Estimated by a model fitted to DFT

1. Pnma Cr3C2(100) on I4/mmm TiGa3(001): surrogate r2SCAN+rVV10 work of separation per unit area 4.04 J m⁻²
2. tetragonal NbPd₃(001) on top of rhombohedral Sb(0001): surrogate r2SCAN+rVV10 work of separation per unit area 1.84 J m⁻²
3. fcc Co(110) on top of monoclinic HfSe₃(001): surrogate r2SCAN+rVV10 (remark: this method failed a lab check: work of separation) work of separation per unit area 1.74 J m⁻²
4. MAX-phase V₂GaC(101̄0) on top of bcc Cs(110): surrogate r2SCAN+rVV10 work of separation per unit area 0.75 J m⁻²
5. cubic LaS(100) on top of tetragonal AgIn₅Se₈(001): surrogate r2SCAN+rVV10 (remark: this method failed a lab check: work of separation) work of separation per unit area 1.05 J m⁻²
6. cubic SrF₂(110) on top of orthorhombic SiS₂(010): surrogate r2SCAN+rVV10 work of separation per unit area 0.22 J m⁻²
7. AlB2-type ThNi₂(0001) on top of hexagonal MoTe₂(0001): surrogate r2SCAN+rVV10 (remark: this method failed a lab check: work of separation) work of separation per unit area 1.42 J m⁻²
8. P63/mmc Cr2AlC(0001) on I41md NbP(101): surrogate r2SCAN+rVV10 work of separation per unit area 4.76 J m⁻²